Output of a DFT surrogate for materials that may not exist

Task: estimate the ML-DFT (r2SCAN) result for a neutral magnesium vacancy defect in Al2 Au3 Mg6 Te12 Zn1 (space group I-42m, #121) (magnesium-rich environment).
Answer: defect formation energy 2.55 eV

Task: estimate the ML-DFT (r2SCAN) result for a neutral oxygen vacancy defect in Ni1 O7 Si2 Sr2 (space group P-42_1m, #113) (oxygen-rich environment).
Answer: defect formation energy 5.47 eV

Task: estimate the ML-DFT (r2SCAN) result for a neutral nitrogen vacancy defect in Er1 N4 Ta2 (space group Cmcm, #63) (nitrogen-rich environment).
Answer: defect formation energy 3.30 eV

Q: What does ML-DFT (r2SCAN) give for a neutral O vacancy in Nd2Be2SiO7 (space group P-421m) (O-rich)?
A: The defect formation energy is 6.50 eV.

Task: estimate the ML-DFT (r2SCAN) result for a neutral nitrogen vacancy defect in Hf1 N15 Ta4 Zr7 (space group Immm, #71) (nitrogen-rich environment).
Answer: defect formation energy 2.53 eV

Q: What does ML-r2SCAN+U give for a neutral oxygen vacancy defect in H2 O4 Si1 Sr1 (space group P2_12_12_1, #19) (oxygen-rich environment)?
A: The defect formation energy is 4.58 eV.

Task: estimate the ML-DFT (r2SCAN) result for a neutral copper vacancy defect in Cu1 Ni2 Y1 (space group I4/mmm, #139) (copper-rich environment).
Answer: defect formation energy 0.52 eV

Q: What does ML-r2SCAN+rVV10 give for a neutral Cd vacancy in NaCdP (space group P4/nmm) (Cd-rich)?
A: The defect formation energy is 1.85 eV.

Q: What does ML-DFT (r2SCAN) give for a neutral Ge vacancy in Zr2Pa3Si9Ge2 (space group C2/m) (Ge-rich)?
A: The defect formation energy is 1.15 eV.

Task: estimate the ML-DFT (r2SCAN) result for a neutral nitrogen vacancy defect in Cl2 N6 O1 Ti18 (space group Cmmm, #65) (nitrogen-rich environment).
Answer: defect formation energy 4.03 eV

Q: What does ML-r2SCAN+U give for a neutral oxygen vacancy defect in H1 Li2 O4 V1 (space group I-42m, #121) (oxygen-rich environment)?
A: The defect formation energy is 4.46 eV.

Task: estimate the ML-DFT (r2SCAN) result for a neutral Tb vacancy in TbPt2Mg2 (space group P2/m) (Tb-rich).
Answer: defect formation energy 3.83 eV